Estimated by a model fitted to DFT

When the N-terminated Ti3AlN(001)/Au(111) interface is calculated with ML-estimated r2SCAN+rVV10 (remark: this method has passed no lab check, and failed one on pairs that react), the work of separation is 2.57 J/m^2.
When Im-3m Fe(110) on Cmcm CaSO4(100) is calculated with ML-estimated r2SCAN+rVV10 (remark: this method failed a lab check: work of separation), the work of separation is 0.58 J/m^2.
We ran ML-estimated r2SCAN+rVV10 on R-3m HgIn(01-12) on Pm-3m Pd3Sn(111) and found that its work of separation is 2.04 J/m^2.
We ran ML-estimated r2SCAN+rVV10 on Ag3Sn(001) covered by YMg(100) and found that its work of separation is 2.43 J/m^2.
When NdSb(100) covered by ScSe(100) is calculated with ML-estimated r2SCAN+rVV10, the work of separation is 0.81 J/m^2.
We ran ML-estimated r2SCAN+rVV10 on RuAl(110) covered by PdAs2(111) and found that its work of separation is 2.9 J/m^2.
We ran ML-estimated r2SCAN+rVV10 on AlP(110) covered by Mo(111) (remark: this method failed a lab check: work of separation) and found that its work of separation is 2.56 J/m^2.
When the RuO2(101)/Sb(0001) interface is calculated with ML-estimated r2SCAN+rVV10 (remark: this method has passed no lab check, and failed one on pairs that react), the work of separation is 0.77 J/m^2.
We ran ML-estimated r2SCAN+rVV10 on YCu5(0001) covered by Ni2Ge(101) and found that its work of separation is 3.16 J/m^2.
When GdVO4(110) covered by TaNi3(010) is calculated with ML-estimated r2SCAN+rVV10 (remark: this method failed a lab check: work of separation), the work of separation is 1.82 J/m^2.
When HgCdTe2(112) [zincblende (110)] covered by RbNdSe2(10-14) is calculated with ML-estimated r2SCAN+rVV10, the work of separation is 0.37 J/m^2.
When Pb(111) covered by BaPd(111) is calculated with ML-estimated r2SCAN+rVV10, the work of separation is 1.23 J/m^2.
We ran ML-estimated r2SCAN+rVV10 on Cu(111) covered by TaIr3(100) and found that its work of separation is 4.32 J/m^2.
When Fddd TiGe2(010) on P63/mmc Zr3Al3C5(0001) is calculated with ML-estimated r2SCAN+rVV10, the work of separation is 2.09 J/m^2.
We ran ML-estimated r2SCAN+rVV10 on Mg(10-11) covered by Nb2C(011) and found that its work of separation is 2.4 J/m^2.
When P-6m2 TaN(10-10) on Pna21 BiInO3(110) is calculated with ML-estimated r2SCAN+rVV10 (remark: this method failed a lab check: work of separation), the work of separation is 1.07 J/m^2.
When HgIn(10-14) covered by Cu3Au(100) is calculated with ML-estimated r2SCAN+rVV10, the work of separation is 2.23 J/m^2.
When TaNi2(112) covered by PdSi(011) is calculated with ML-estimated r2SCAN+rVV10, the work of separation is 4.05 J/m^2.
When Bi2Te3(0001) covered by HoTl(111) is calculated with ML-estimated r2SCAN+rVV10 (remark: this method failed a lab check: work of separation), the work of separation is 1.83 J/m^2.
We ran ML-estimated r2SCAN+rVV10 on Fm-3m TaN(100) on Ibam SiS2(010) (remark: this method failed a lab check: work of separation) and found that its work of separation is 0.51 J/m^2.
When InSb(110) covered by YB12(111) is calculated with ML-estimated r2SCAN+rVV10 (remark: this method failed a lab check: work of separation), the work of separation is 1.57 J/m^2.
When LaRu2(111) covered by Cr3C(010) is calculated with ML-estimated r2SCAN+rVV10, the work of separation is 3.77 J/m^2.
When P63mc BeO(10-10) on Fm-3m LiF(100) is calculated with ML-estimated r2SCAN+rVV10, the work of separation is 0.76 J/m^2.
When V2AlC(0001) covered by ZrSiS(001) is calculated with ML-estimated r2SCAN+rVV10, the work of separation is 2.95 J/m^2.
When rhombohedral Ga2O3(01-12) covered by Hf3Ge(110) is calculated with ML-estimated r2SCAN+rVV10 (remark: this method failed a lab check: work of separation), the work of separation is 3.98 J/m^2.
We ran ML-estimated r2SCAN+rVV10 on I4/mmm Y2BiO2(101) on P6/mmm TaB2(10-11) and found that its work of separation is 1.36 J/m^2.
We ran ML-estimated r2SCAN+rVV10 on Fe2B(001) covered by TbZn(110) and found that its work of separation is 3.59 J/m^2.
We ran ML-estimated r2SCAN+rVV10 on P41212 MgAs4(101) on F-43m AlAs(110) and found that its work of separation is 0.97 J/m^2.
We ran ML-estimated r2SCAN+rVV10 on Hf5Al3N(10-10) covered by bcc W(100) and found that its work of separation is 4.83 J/m^2.
When hexagonal MoTe2(0001) covered by TmIn3(100) is calculated with ML-estimated r2SCAN+rVV10 (remark: this method failed a lab check: work of separation), the work of separation is 0.83 J/m^2.
When CaWO4(112) covered by Ni2In3(0001) is calculated with ML-estimated r2SCAN+rVV10 (remark: this method failed a lab check: work of separation), the work of separation is 0.61 J/m^2.
We ran ML-estimated r2SCAN+rVV10 on LaOBr(001) covered by LaTe(100) (remark: this method failed a lab check: work of separation) and found that its work of separation is 0.37 J/m^2.